Estimated by a model fitted to DFT

estimated HSE06 predicts that vacancy-mediated Cd_Si (V_Si partner) in charge state -1 in Si (space group Fd-3m) (diamond-cubic) has a hopping barrier for long-range diffusion of 1.9 eV.

ML-predicted r2SCAN predicts that Mo_int in charge state 0 in Al2O3 (space group C2/m) (θ-phase) has a kinetic barrier to long-range diffusion of 0.46 eV.

surrogate r2SCAN gives Ru on C moving with a neighbouring V_C [+2] in SiC (3C) a migration enthalpy of 6.12 eV.

estimated HSE06 gives diffusing Pd interstitials in charge state +3 in ZrO2 (monoclinic) a migration barrier of 3.35 eV.

ML-HSE06 gives Y_B + V_B complex [-3] in BAs (zinc-blende) a migration barrier of 3.97 eV.

ML-estimated r2SCAN predicts that O_As with a neighbouring V_As [+2] in zinc-blende AlAs has a migration energy of 2.51 eV.

surrogate r2SCAN predicts that the +2 state of O-site C with an adjacent O vacancy in HfO2 (polar orthorhombic) has a long-range migration barrier of 1.38 eV.

estimated HSE06 gives Zn hopping via vacancies in TiO2 (space group P42/mnm) (rutile, on Ti's site, paired with a vacancy of Ti, charge -6) a hopping barrier for long-range diffusion of 1.53 eV.